Estimates for ideal, clean interfaces

orthorhombic CuTe (001)/cubic Li2S (110) junction by estimated r²SCAN+rVV10 (remark: this method failed a lab check: work of separation) → work of interfacial separation 0.3 J/m²
P63/mmc Er(0001) on Fm-3m SrS(100) by estimated r²SCAN+rVV10 (remark: this method failed a lab check: work of separation) → work of interfacial separation 1 J/m²
MgCu2-type YPt2 (110)/cubic FeRh (100) junction by estimated r²SCAN+rVV10 → work of interfacial separation 3.7 J/m²
rhombohedral LaAlO3 (11-20)/orthorhombic Ca3SiO (001) junction by estimated r²SCAN+rVV10 → work of interfacial separation 1 J/m²